Compound, Symmetry, Theory, Refractive index at 589 nm
Ag₆Sc₂Th₃S₁₂, P3̄m1, ML-r²SCAN shifted to the HSE06 gap, 2.85
C₄₆H₂₆Cl₆, P1̄, ML-r²SCAN+rVV10 shifted to the HSE06 gap, 2.16
Nb3V3In2Ga2O20, P4mm, ML-r²SCAN shifted to the HSE06 gap, 2.34
Ca₃P₄O₁₃, C2/c, ML-r²SCAN shifted to the HSE06 gap, 1.63
Ti₃Mg₉HfBa₃O₂₀, C2/m, ML-r²SCAN shifted to the HSE06 gap, 1.94
Ca₁₅PdO₃₂, I4/mmm, ML-r²SCAN shifted to the HSE06 gap, 2.07
IrLiRbO₃, P2₁/m, ML-r²SCAN shifted to the HSE06 gap, 2.17
SnPb₂F₆, Immm, ML-r²SCAN shifted to the HSE06 gap, 1.91